These calculated values have been blurred a little, so none is exact

| Compound | Space group | Case | Method | Remark | Result |
|---|---|---|---|---|---|
| rhombohedral LiTaO3 | - | P_i [+5] | approximate HSE06 | In r2SCAN a form with the displaced host atom further from the guest, or the host further rearranged, lies up to 1.1 eV below the lowest compact form; The lowest form's or the saddle's largest moves, in the smaller cell and then in HSE06, add up to over 0.8 Å, so HSE06's value is less sure | activation energy for migration (in all three dimensions) 2.5 eV |
| AlN | - | interstitial O atom in the -2 charge state, wurtzite | approximate r2SCAN | - | energy barrier for diffusion (excluding formation) (within the (0 0 1) plane) 1.46 eV |
| GaAs | - | interstitially diffusing W with charge 0, zinc-blende | approximate r2SCAN | At the highest saddle the closed shell isn't the lowest electronic state; If the spin changes on the way, to 2 unpaired electrons, the barrier in r2SCAN in the smaller cell could be as low as 1.54 eV | migration barrier (in all three dimensions) 1.87 eV |
| β-Si3N4 | - | Mg on Si's site next to O on N's site | approximate HSE06 | the host may rearrange around Mg_Si–O_N(-3); the host may rearrange around O_N(-3); some electrons of O_N(-3) may be the host's own | complex binding energy with E_F at the conduction band's bottom -1.63 eV |
| monoclinic ZrO2 | - | complex of C replacing an O atom and Ga in place of one Zr atom | approximate HSE06 | the host may rearrange around C_O–Ga_Zr(+5); C_O–Ga_Zr(+5) may not be converged | position of the +5/+3 level above the VBM 1.74 eV |
| beta-Ga2O3 | C2/m | complex of substitutional C on the O sublattice and a Si atom occupying a Ga site | approximate HSE06 | C_O–Si_Ga(+5) may not be converged; C_O(+5) may not be converged | binding energy (positive if they attract) (Fermi level at the host's own trapped hole's level) -0.73 eV |
| 4H-SiC | - | F interstitial paired with a F_i interstitial | approximate HSE06 | the host may rearrange around F_i–F_i(+2) | binding energy (positive if they attract) (F_i(+1) + F_i(+1) → F_i–F_i(+2)) 1.49 eV |
| hexagonal La2O3 | - | Si on the La site next to Sr on the La site | approximate HSE06 | - | transition level below conduction band (0/-2) 0.31 eV |
| diamond cubic Si | Fd-3m | nearest-neighbor pair of nitrogen substituting for silicon and germanium replacing a silicon atom | approximate HSE06 | - | complex binding energy with E_F at the conduction band's bottom -0.01 eV |
| monoclinic HfO2 | P21/c | complex of Mg on the Hf sublattice and Sn on the Hf sublattice at nearest-neighbour separation | approximate HSE06 | - | binding energy (positive if they attract) (Mg_Hf(-2) + Sn_Hf(-2) → Mg_Hf–Sn_Hf(-4)) -0.66 eV |
| Sc2O3 | - | P atom at an interstitial site carrying total charge -1, bixbyite | approximate r2SCAN | - | long-range migration barrier (in all three dimensions) 1.2 eV |
| alpha-Al2O3 | R-3c | Ge replacing an Al atom beside C at an Al site | approximate HSE06 | - | E_B (neutral) 2.04 eV |
| anatase TiO2 | - | Ti monovacancy with substitutional F on the O site as its nearest neighbour | approximate HSE06 | the host may rearrange around F_O–v_Ti(+2); the host may rearrange around v_Ti(0) | binding energy when E_F lies at the host's own trapped hole's level 0.82 eV |
| Ag | - | Cr_Ag–V_Ag pair, fcc | approximate r2SCAN | - | hopping barrier for long-range diffusion (in all three dimensions) 0.5 eV |
| HfZrO4 | Pc | O interstitial paired with a single H interstitial at nearest-neighbour distance, an ordered alloy | approximate HSE06 | - | -1/-3 ionization level above the VBM 4.59 eV |
| CaF2 | Fm-3m | Na on the Ca site beside La on the Ca site | approximate HSE06 | the host may rearrange around La_Ca–Na_Ca(-2); the host may rearrange around La_Ca(-2); some electrons of La_Ca(-2) may be the host's own; a lower state of La_Ca(-2) may be missing | binding energy when E_F lies at the conduction band's bottom -0.45 eV |